Values estimated by a neural network for possibly hypothetical materials (not simulated directly)

Calculations on non-crystalline silicon zinc oxynitride (Zn/(Si+Zn) = 0.12, N/(N+O) = 0.56) with ML-r2SCAN+rVV10 (remark: a learned potential made the glass) yield an energy of formation of -1.7 eV/atom.

Calculations on non-crystalline Zn0.73Sn0.16Ge0.11O1.27 with ML-r2SCAN+rVV10 (remark: a learned potential made the glass) yield an energy of formation of -1.6 eV/atom.

Calculations on amorphous Ge93Al7 oxide with ML-r2SCAN+rVV10 (remark: a learned potential made the glass) yield an energy of formation of -1.8 eV/atom.

With ML-r2SCAN+rVV10, we obtain for non-crystalline Zr0.75Al0.15W0.1O2.02 (remark: a learned potential made the glass) an energy of formation of -3.4 eV/atom.

With ML-r2SCAN+rVV10, we obtain for amorphous Sr28Si26Al24Zr22 oxide (remark: a learned potential made the glass) an energy of formation of -3.3 eV/atom.

With ML-r²SCAN, we obtain for a-Fe0.93B0.04Ta0.03 (remark: a learned potential made the glass) an energy of formation of 0.1 eV/atom.

Calculations on amorphous Co68B26Si6 with ML-r²SCAN (remark: a learned potential made the glass) yield an energy of formation of 0.0 eV/atom.

With ML-r2SCAN+rVV10, we obtain for non-crystalline Nb0.66Ca0.17P0.17O2.24 (remark: a learned potential made the glass) an energy of formation of -2.9 eV/atom.

Calculations on amorphous Fe91In5Ga4 oxide with ML-r2SCAN+rVV10 (remark: a learned potential made the glass) yield an energy of formation of -2.0 eV/atom.

Calculations on non-crystalline W0.43Ta0.24Si0.24O0.09 (mass density 2.348 g cm⁻³) with ML-r2SCAN+rVV10 (remark: a learned potential made the glass) yield an energy of formation of -0.1 eV/atom.

Calculations on amorphous Ta79Zr21 oxide with ML-r2SCAN+rVV10 (remark: a learned potential made the glass) yield an energy of formation of -3.1 eV/atom.

With ML-r2SCAN+rVV10, we obtain for non-crystalline Si0.72Mg0.14B0.09Al0.05O1.79 (remark: a learned potential made the glass) an energy of formation of -2.9 eV/atom.

Calculations on non-crystalline germanium aluminum magnesium oxynitride (Al/(Ge+Al+Mg) = 0.38, Mg/(Ge+Al+Mg) = 0.06, N/(N+O) = 0.06) with ML-r2SCAN+rVV10 (remark: a learned potential made the glass) yield an energy of formation of -2.2 eV/atom.

With ML-r2SCAN+rVV10, we obtain for amorphous Ta71Ti17Si12 oxide (remark: a learned potential made the glass) an energy of formation of -3.1 eV/atom.

With ML-r2SCAN+rVV10, we obtain for non-crystalline Te0.62Ge0.22Sb0.16 (remark: a learned potential made the glass) an energy of formation of 0.0 eV/atom.

With ML-r²SCAN, we obtain for a-Fe0.71P0.22Ni0.07 (remark: a learned potential made the glass) an energy of formation of -0.1 eV/atom.

With ML-r²SCAN, we obtain for a-Co0.58C0.22Zr0.2 (remark: a learned potential made the glass) an energy of formation of 0.0 eV/atom.

With ML-r2SCAN+rVV10, we obtain for amorphous Si65Co35 oxynitride with 35% N (remark: a learned potential made the glass) an energy of formation of -1.9 eV/atom.

Calculations on non-crystalline Pb0.56Hf0.4Si0.04O1.44 with ML-r2SCAN+rVV10 (remark: a learned potential made the glass) yield an energy of formation of -2.5 eV/atom.

With ML-r²SCAN, we obtain for a-Fe0.66P0.16Si0.12Ta0.06 (remark: a learned potential made the glass) an energy of formation of -0.2 eV/atom.

Calculations on amorphous Si85B12Sr3 oxynitride with 42% N with ML-r2SCAN+rVV10 (remark: a learned potential made the glass) yield an energy of formation of -2.0 eV/atom.

Calculations on a-Al$_{2}$O$_{3}$-TeO$_{2}$-Nb$_{2}$O$_{5}$ (30.3 mol% Al$_{2}$O$_{3}$ and 10.6 mol% Nb$_{2}$O$_{5}$, balance TeO$_{2}$) with ML-r2SCAN+rVV10 (remark: a learned potential made the glass) yield an energy of formation of -2.2 eV/atom.

Calculations on a-Fe0.54W0.25Al0.21 with ML-r²SCAN (remark: a learned potential made the glass) yield an energy of formation of 0.2 eV/atom.

With ML-r2SCAN+rVV10, we obtain for amorphous In55Zn34Sn11 oxide (remark: a learned potential made the glass) an energy of formation of -1.7 eV/atom.